These calculated values have been blurred a little, so none is exact.

The E_bind (neutral defects, isolated defects minus complex) that approximate HSE06 hybrid DFT assigns to a substitutional B atom adjacent to an interstitial Li atom (B_Si–Li_i) in c-Si is 2.18 eV.
Property: impurity energy at the interface relative to the Si interior; system: Ga in place of Ge or Si at the interface of Si on Si0.75Ge0.25(001) (0.83×10¹⁴ per cm²) (remark: the alloy is an ordered stand-in); approximate r2SCAN meta-GGA value: -0.1 eV.
Entry for Si_i migration in hexagonal La2O3 (neutral charge state): approximate HSE06 hybrid DFT migration barrier in the (0 0 1) plane = 1.0 eV.
For reference, the approximate r2SCAN+rVV10 interface separation energy for an α-Pt2Si(100)/gallium selenide (0001) [P6_3/mmc] stack (remark: this method failed a lab check: work of separation) is 0.44 J/m2.
We consider C_i migration in β-Ga2O3 (neutral charge state), for which the approximate r2SCAN meta-GGA diffusion barrier in the (2 0 -1) plane (upper limit) is 2.4 eV.
For reference, the approximate r2SCAN+rVV10 with HSE06 band edges p-type Schottky barrier height for the tetragonal molybdenum dioxide (100)/orthorhombic AlInN2(010) [wurtzite (10-10)] interface (remark: this method failed a lab check: a barrier's change between two metals on one substrate) is 1.6 eV.
With exchange and correlation described by approximate r2SCAN+rVV10 with HSE06 band edges, the n-type Schottky barrier height for the orthorhombic titanium monosilicide (001)/hexagonal silicon nitride (0001) interface (remark: this method failed a lab check: a barrier's change between two metals on one substrate) is about 3.28 eV.
The approximate HSE06 hybrid DFT functional places the E_bind (neutral defects, isolated defects minus complex) for N replacing S adjacent to O replacing S (NS–OS) in tungstenite (WS2) (No. 194) (remark: N_S–O_S(0) has its parts in two layers) at 0.03 eV.
With approximate HSE06 + spin-orbit coupling, the valence band offset Ev(In0.9375Ga0.0625P) − Ev(AlAs0.8125P0.1875) for the InGaP (93.75% In)–AlAsP (18.75% P) heterointerface on a (001) GaAs substrate is 0.18 eV.
Property: valence band offset Ev(CrSBr) − Ev(Si3N4); system: Pmmn CrSBr(001) on P63/m Si3N4(10-10); approximate r2SCAN+rVV10 with HSE06 band edges value: about 0.72 eV.
